Q: What does ML-r2SCAN+U+rVV10 give for Ga2Te2Si3O12 in Pnn2?
A: The predicted energy band gap is 3.59 eV.

Task: estimate the ML-r2SCAN+rVV10 result for SrAs2Se4 in Cmcm.
Answer: predicted energy band gap 0.27 eV